Machine-learning estimates, not calculations

Mn substituting for Hf directly beside Sn substituting for Hf in monoclinic HfO2 was studied in ML-predicted HSE06, where its fixed-charge binding energy for Mn_Hf(-1) + Sn_Hf(0) → Mn_Hf–Sn_Hf(-1) equals 0.1 eV.

Al at a site normally held by C and the As-on-Si substitution on neighbouring sites in 4H-SiC was studied in ML-HSE06, where its complex binding energy with E_F at the conduction band's bottom equals 1.18 eV.

Within ML-estimated HSE06, S on N's site next to interstitial Fe in wurtzite GaN is found to have a stabilization energy of the pair in S_N(+1) + Fe_i(+2) → S_N–Fe_i(+3) of -1.23 eV.